Within ML-r²SCAN with HSE06 band edges, a scandium atom occupying a magnesium lattice site (Sc(Mg)) in trigonal ordered MgSe0.5S0.5 (P3m1) (remark: further charges may be stable) is found to have a (0/1+) donor level above the valence band of 3.22 eV.
hexagonal Ru(10-10) deposited on tetragonal ZnSnAs2(110) was studied in ML-r²SCAN+rVV10 with HSE06 band edges (remark: this method failed a lab check), where its barrier height ΦBn equals 0.07 eV.
Within ML-r²SCAN and r²SCAN+rVV10, La2Ga2Pb2Se5S3 (Pmc21) is found to have a static εr of 28.8.
Within ML-r2SCAN meta-GGA, the (10-11) surface of FeCo4Pd2Ru (R-3) is found to have an E_vac − EF of 4.54 eV.
BaSb on amorphous HfSiO4 with 7 O/nm² between them was studied in ML-r2SCAN meta-GGA (remark: a learned potential made the glass), where its ideal work of separation with unrelaxed surfaces equals 2.08 J/m².
Within ML-r²SCAN+rVV10, Zr0.55Ti0.3Mg0.08Ba0.07Ox glass (remark: a learned potential made the glass) is found to have a gravimetric density of 4.90 g/cc.
the CdTe(110)–YSi interface was studied in ML-r²SCAN with HSE06 band edges (remark: this method failed a lab check), where its barrier height ΦBn equals -0.03 eV.
Within ML-r²SCAN+rVV10 with HSE06 band edges, a film of Os(0001) on HfGeO4(001) is found to have a barrier height ΦBn of 2.32 eV.
Within ML-r2SCAN meta-GGA, a neutral nitrogen-site vacancy (V(N)) in hexagonal Y2SnN (P6_3/mmc) (N-rich) is found to have an energy of formation of 4.73 eV.
RuY on top of amorphous ZrO2 was studied in ML-r2SCAN meta-GGA (remark: a learned potential made the glass; this method failed a lab check), where its eWF equals 3.57 eV.
Within ML-r2SCAN meta-GGA, cubic Mn2AuGa (Fm-3m) (remark: without LO-TO splitting) is found to have a highest-frequency Γ mode without LO–TO splitting of 194 cm⁻¹.
Within ML-r2SCAN meta-GGA, Rh in dilute solid solution in cubic Zn (zinc) (Fm-3m) is found to have a heat of solution with respect to the pure elemental solute of -1.14 eV.
In3Ni on top of amorphous Al2O3 was studied in ML-r2SCAN meta-GGA (remark: a learned potential made the glass), where its ideal work of separation with unrelaxed surfaces equals 0.39 J/m².
triclinic Sc2Cu(SO4)2(TeO3)2 (P-1) was studied in ML-r²SCAN+U, where its B0 equals 52 GPa.
orthorhombic Cs3YAs2 (Ibam) (temperature: 300) was studied in ML-r2SCAN meta-GGA, where its r2SCAN-BTE orientationally averaged lattice thermal conductivity at 300 K in the isotopically pure limit equals 0.53 W/(m·K).
Within ML-r²SCAN+rVV10, amorphous Sn54Mg24Si22 oxide (remark: a learned potential made the glass) is found to have a gravimetric density of 5.03 g/cc.
Oxygen vacancy diffusion in triclinic ordered Ba0.5Sr1.5NbAlO6 (P-1) (ion charge: -2, path: the easiest) was studied in ML-r²SCAN on a learned potential's paths, where its diffusion energy barrier equals 0.81 eV.
Within ML-r2SCAN meta-GGA, crystalline VN on top of amorphous ZrO2, with 2 O/nm² at the interface (remark: a learned potential made the glass; this method failed a lab check) is found to have an eWF of 4.42 eV.
Within ML-r2SCAN meta-GGA, monoclinic LiLa(CO3)2 (C2/c) (remark: without LO-TO splitting) is found to have a highest-frequency Γ mode without LO–TO splitting of 1540 cm⁻¹.
silicon yttrium hafnium oxynitride glass (Si0.5Y0.39Hf0.11O1.058N0.498) was studied in ML-r²SCAN+rVV10 (remark: a learned potential made the glass), where its gravimetric density equals 4.61 g/cc.
Within ML-r²SCAN+rVV10, monoclinic Na2Ca4GeBr12Cl6 (P2_1/m) is found to have a mh of 4.0 m0.
a (001)-oriented monoclinic Ga4SiO8 surface (C2/m) was studied in ML-r2SCAN meta-GGA, where its surface energy equals 1.03 J/m².
Sb0.44Ge0.34Se0.12Te0.1 glass was studied in ML-r²SCAN with HSE06's shift (remark: a learned potential made the glass; this method failed a lab check), where its predicted Tauc bandgap Eg equals 0.27 eV.
Within ML-r²SCAN with HSE06 band edges, a niobium-site vacancy (V(Nb)) in triclinic Sc7Nb3O18 (P1) (at the allowed chemical potentials that minimize its formation energy) (remark: further charges may be stable) is found to have a formation energy with the Fermi level at midgap of 4.57 eV.
C7H5O2I (P21) was studied in ML-r²SCAN+rVV10, where its B0 equals 12.8 GPa.
Within ML-r2SCAN meta-GGA, triclinic La4Zn4Cu4AgPd3 (P1) is found to have a predicted energy band gap of 0.00 eV.
Within ML-r2SCAN meta-GGA, orthorhombic Pd6Ag5Al (Cmmm) is found to have an ωp of 5.74 eV.
Within ML-r2SCAN meta-GGA, hexagonal Y3PtIn3Si2 (P-62m) is found to have a predicted energy band gap of 0.00 eV.
Se0.61Sn0.28As0.11 glass was studied in ML-r²SCAN+rVV10 (remark: a learned potential made the glass), where its energy of formation equals -0.21 eV per atom.
Within ML-HSE06 + spin-orbit coupling, the interface of GaSb with AlAsSb (56.25% Sb) grown on AlAs0.75Sb0.25(001) (remark: this method failed a lab check) is found to have a band offset CBM(AlAs0.4375Sb0.5625) − CBM(GaSb) of -0.11 eV.
Within an ML model of a dielectric-dependent hybrid + spin-orbit coupling, the interface of Ba0.5Sr0.5Hf0.75Ti0.25O3 with K0.5Ag0.5Ta0.75Nb0.25O3 grown on PrScO3(001) (remark: this method failed a lab check) is found to have a band offset VBM(Ba0.5Sr0.5Hf0.75Ti0.25O3) − VBM(K0.5Ag0.5Ta0.75Nb0.25O3) of -0.45 eV.
Within ML-r²SCAN with hybrid band edges, an amorphous Si0.9Al0.1O1.95/InAlAs2 gate stack (remark: a learned potential made the glass; this method failed a lab check) is found to have a band offset CBM(Si0.9Al0.1O1.95) − CBM(InAlAs2) of 3.42 eV.